Machine-learning estimates, not calculations

ML-predicted r2SCAN+rVV10 run on orthorhombic Pt₃Ge₂(100) deposited on cubic Al(111) finished: work of separation (WoS) = 3.6 J/m²